Output of a DFT surrogate for real and hypothetical materials:

We ran ML-r²SCAN on cadmium titanium nitride (CdTiN2) (#33) and found that its gap slope with pressure is 17 meV/GPa.
When Ba3Al2ZrO8 (P-3m1) is calculated with ML-r²SCAN, the gap slope with pressure is 20 meV/GPa.
When C4H12AuN (#129) is calculated with ML-r²SCAN, the gap slope with pressure is -137 meV/GPa.
We ran ML-r²SCAN on CuCoO5As (#15) and found that its gap slope with pressure is -4 meV/GPa.
We ran ML-r²SCAN+rVV10 on CrB3H4S4 (#2) and found that its gap slope with pressure is -24 meV/GPa.
When zinc scandium fluoride (ZnScF5) (#15) is calculated with ML-r²SCAN, the gap slope with pressure is 7 meV/GPa.
When mercury strontium platinum oxide (HgSrPtO3) (#4) is calculated with ML-r²SCAN, the gap slope with pressure is 12 meV/GPa.
When CuN2H6Br (#15) is calculated with ML-r²SCAN+rVV10, the gap slope with pressure is -56 meV/GPa.